Learned estimates of DFT results for materials that may not exist (not first-principles results).

ML-r²SCAN+rVV10 run on tetragonal CsAg₂PSe₄ [I-42m, tetragonal] finished: hole mass = 0.61 m_0
ML-HSE run on amorphous Si₂₄.₁Al₁₂Y₂.₇O₄₂.₈N₁₈.₃ (remark: a learned potential made the glass) finished: estimated Eg (with band tails) = 4.59 eV
ML-r²SCAN run on tetragonal Ba₂Ru₂Sc₄As₃Ge₂ [I4/mmm, tetragonal], (114) surface finished: surface energy σ = 0.97 J/m²
ML-r²SCAN run on LaOs2 on AlGaN2(10-10) finished: γ_int = 0.61 J/m²
ML-r²SCAN run on Tl2MoO4 [C2] finished: high-frequency dielectric constant = 4.25
ML-r²SCAN+U+rVV10 run on orthorhombic MnGa₂Br₂Cl₆ [Pmn2₁, orthorhombic], at 300 K finished: κ_lat without phonon-isotope scattering = 0.62 W/m-K
ML-r²SCAN run on rhombohedral Rb₂In₆GaTe₄Au₃ [R-3m, rhombohedral] finished: electron-phonon resistivity at 300 K = 71 μΩ·cm
ML-r²SCAN+rVV10 with HSE06 band edges run on orthorhombic CoAsS (010)/cubic Rb₃AuO (100) heterojunction finished: valence-band offset (CoAsS minus Rb₃AuO) = -0.51 eV
ML-r²SCAN run on potassium in nickel at 450 K finished: free energy of solute segregation to grain boundaries = -2.03 eV
ML-r²SCAN+rVV10 run on amorphous Zr₂₂.₁Y₁₇.₄O₄₁.₂N₁₉.₄ (remark: a learned potential made the glass) finished: modulus of elasticity in tension = 127 GPa
ML-r²SCAN+rVV10 run on GeZnTeSe [I212121], at 300 K finished: κ_lat without phonon-isotope scattering = 3.7 W/m-K
ML-r²SCAN run on cubic Mn₂Sc₂O₇ [Fd-3m, cubic], at 300 K finished: κ_lat without phonon-isotope scattering = 4.3 W/m-K
ML-r²SCAN+rVV10 run on hexagonal Sr (10-10) with a B2 TbMg (100) overlayer (remark: this method failed a lab check) finished: work of separation = 1.17 J/m²
ML-GGA-PBEsol run on trigonal MgIr₂Sn₂ [P-3m1, trigonal] finished: shear modulus G = 53 GPa
an ML model of a dielectric-dependent hybrid + spin-orbit coupling run on LaAl₀.₅In₀.₅O₃/NaSbO₃ heterojunction, strained to SrTiO₃ (001) (remark: this method failed a lab check) finished: valence-band offset (LaAl₀.₅In₀.₅O₃ minus NaSbO₃) = 0.66 eV
ML-r²SCAN+rVV10 run on triclinic Rh₅Ru₁₁O₂₃ [P1, triclinic], point defect Vac_{Rh}⁰, Rh-rich finished: energy of formation = 0.75 eV
ML-r²SCAN run on Mg10O7N2 [P3m1], (11-20) surface finished: ionisation energy = 3.74 eV
ML-r²SCAN run on monoclinic ordered Ta₀.₅Nb₁.₅Zn₀.₇₅Cd₀.₂₅O₆ [C2/m, monoclinic], at 300 K finished: κ_lat without phonon-isotope scattering = 2.69 W/m-K
ML-r²SCAN+rVV10 with HSE06 band edges run on CsDyS4 [P4/nbm], C on S's site (remark: further charges may be stable; 4f levels left out) finished: (0/−1) charge transition level above the VBM = 1.18 eV
ML-r²SCAN run on trigonal EuTi₂Bi₂O [P3m1, trigonal] finished: shear modulus G = 33.2 GPa
ML-r²SCAN run on interface between ZrSi and CdTe (110) finished: γ_int = 0.73 J/m²
an ML model of a dielectric-dependent hybrid + spin-orbit coupling run on LaGaO₃/CaSn₀.₇₅Ge₀.₂₅O₃ heterojunction, strained to SrTiO₃ (001) (remark: this method failed a lab check) finished: conduction-band offset (CaSn₀.₇₅Ge₀.₂₅O₃ minus LaGaO₃) = -1.46 eV
ML-r²SCAN+rVV10 with HSE06 band edges run on rhombohedral KNdTe₂ (10-14)/tetragonal BaTiO₃ (100) heterojunction (remark: 4f levels left out) finished: valence-band offset (KNdTe₂ minus BaTiO₃) = 3.04 eV
ML-r²SCAN+rVV10 run on Tl2TeO3 [P21/c], (010) surface finished: surface energy σ = 0.28 J/m²